* monolayer WSSe (S side down) on Cu(110): ML-r2SCAN+rVV10 unrelaxed work of separation W_sep 1.0 J/m^2
* GaSe monolayer/ZrN(100) interface: ML-r2SCAN+rVV10 unrelaxed work of separation W_sep 1.2 J/m^2
* BiOI monolayer/NbN(100) interface: ML-r2SCAN+rVV10 unrelaxed work of separation W_sep 0.7 J/m^2
* GaSe monolayer/TiN(110) interface: ML-r2SCAN+rVV10 unrelaxed work of separation W_sep 1.6 J/m^2
* monolayer SnS on WSi2(110): ML-r2SCAN+rVV10 unrelaxed work of separation W_sep 1.5 J/m^2
* PtSe2 monolayer/TiC(100) interface: ML-r2SCAN+rVV10 unrelaxed work of separation W_sep 0.6 J/m^2
* Bi2Te3 monolayer/W(110) interface: ML-r2SCAN+rVV10 unrelaxed work of separation W_sep 3.3 J/m^2
* HfSe2 monolayer/Nb(110) interface: ML-r2SCAN+rVV10 unrelaxed work of separation W_sep 1.8 J/m^2
* ZrS3 monolayer/Rh(111) interface: ML-r2SCAN+rVV10 unrelaxed work of separation W_sep 2.6 J/m^2
* monolayer MoTe2 on CoSi2(111): ML-r2SCAN+rVV10 unrelaxed work of separation W_sep 0.4 J/m^2
* monolayer BiOBr on PtTe: ML-r2SCAN+rVV10 unrelaxed work of separation W_sep 0.2 J/m^2
* BiOCl monolayer/1T-TaSe2 interface: ML-r2SCAN+rVV10 unrelaxed work of separation W_sep 0.2 J/m^2
* monolayer PdS2 on WSi2(110): ML-r2SCAN+rVV10 unrelaxed work of separation W_sep 1.9 J/m^2
* monolayer PtTe2 on Td-MoTe2: ML-r2SCAN+rVV10 unrelaxed work of separation W_sep 0.3 J/m^2
* InSe monolayer/TaN(110) interface: ML-r2SCAN+rVV10 unrelaxed work of separation W_sep 4.0 J/m^2
* WSi2N4 monolayer/Pd(111) interface: ML-r2SCAN+rVV10 unrelaxed work of separation W_sep 0.6 J/m^2
* monolayer ZrS3 on Pt(100): ML-r2SCAN+rVV10 unrelaxed work of separation W_sep 2.4 J/m^2
* monolayer PtS2 on CuZn(110): ML-r2SCAN+rVV10 unrelaxed work of separation W_sep 1.0 J/m^2
* GeS monolayer/Rh(111) interface: ML-r2SCAN+rVV10 unrelaxed work of separation W_sep 2.5 J/m^2
* ZrS3 monolayer/Cd(10-10) interface: ML-r2SCAN+rVV10 unrelaxed work of separation W_sep 0.4 J/m^2
* PtTe2 monolayer/Rh(100) interface: ML-r2SCAN+rVV10 unrelaxed work of separation W_sep 2.2 J/m^2
* GaTe monolayer/Ti3C2Cl2 interface: ML-r2SCAN+rVV10 unrelaxed work of separation W_sep 0.2 J/m^2
* monolayer α-In2Se3 (octahedral In down) on NiAl(110): ML-r2SCAN+rVV10 unrelaxed work of separation W_sep 2.3 J/m^2
* monolayer PtS2 on Ti(0001): ML-r2SCAN+rVV10 unrelaxed work of separation W_sep 5.7 J/m^2
* h-BN monolayer/In(101) interface: ML-r2SCAN+rVV10 unrelaxed work of separation W_sep 0.3 J/m^2
* HfSe2 monolayer/Au(110) interface: ML-r2SCAN+rVV10 unrelaxed work of separation W_sep 0.7 J/m^2
* HfSe2 monolayer/TiC(100) interface: ML-r2SCAN+rVV10 unrelaxed work of separation W_sep 0.5 J/m^2
* α-In2Se3 monolayer (octahedral In down)/NbS2 interface: ML-r2SCAN+rVV10 unrelaxed work of separation W_sep 0.3 J/m^2
* SnS2 monolayer/Sn(100) interface: ML-r2SCAN+rVV10 unrelaxed work of separation W_sep 0.4 J/m^2
* ZrNCl monolayer/PdBi2 interface: ML-r2SCAN+rVV10 unrelaxed work of separation W_sep 0.3 J/m^2
* monolayer WSSe (Se side down) on Ir(111): ML-r2SCAN+rVV10 unrelaxed work of separation W_sep 1.0 J/m^2
* SnS2 monolayer/PdBi2 interface: ML-r2SCAN+rVV10 unrelaxed work of separation W_sep 0.4 J/m^2